Output of a DFT surrogate.

According to ML-r²SCAN+U, O13 Ti6 (Cm) has a bulk modulus of 172 GPa.
According to ML-r²SCAN, Ga4 Ir1 Y2 Zn3 (P-4m2) has a bulk modulus of 100 GPa.
At the ML-r²SCAN level, Np2BiS (P63/mmc) shows a bulk modulus of 63 GPa.
According to ML-r²SCAN+rVV10, C7H8BrCuNO (P-1) has a bulk modulus of 15 GPa.
At the ML-r²SCAN level, Al1 La1 Pd4 Sn2 (R-3m) shows a bulk modulus of 107 GPa.
According to ML-r²SCAN, Pt2 Rh1 Ti1 (P4/mmm) has a bulk modulus of 261 GPa.
According to ML-r²SCAN, Mn2 Pt1 Rh1 (I4/mmm) has a bulk modulus of 175 GPa.
At the ML-r²SCAN+U level, Sr2RhTiO6 (R-3m) shows a bulk modulus of 161 GPa.
According to ML-r²SCAN, Be1 Ca2 Ge2 O7 (P-421m) has a bulk modulus of 103 GPa.
At the ML-r²SCAN+rVV10 level, Pr2BC (C2/m) shows a bulk modulus of 46 GPa.
According to ML-r²SCAN, Sc4AgIn3 (P4/mmm) has a bulk modulus of 76 GPa.
According to ML-r²SCAN, Sr5Fe12Si6Ge9 (C2/m) has a bulk modulus of 73 GPa.